Estimates, from a fitted model

# ML-estimated E_g [eV]; ML-estimated Young modulus [gigapascals]; ML-estimated melting temperature [kelvins]; ML-estimated volume per atom [Å³]
Cs0.9Rb0.1LaSnTe4: 1.27 21.6 1081 40.5
Hf1.62Zr0.38O4: 5.36 262 2748 11.45
Na2Ga2SeS3: 3.24 36.9 1093 22.9
Y0.1Sm1.9S3: 2.49 94 1911 22.7
K2PdSi2: 1.36 36.8 1038 28.0
Sr3B7S1.95ClO11.05: 5.18 87 1335 13.24
Zn0.2Cd0.8Sb6S8I4: 1.84 29.0 753 28.5
Sr3Dy2As4S16: 2.33 44.8 1098 24.2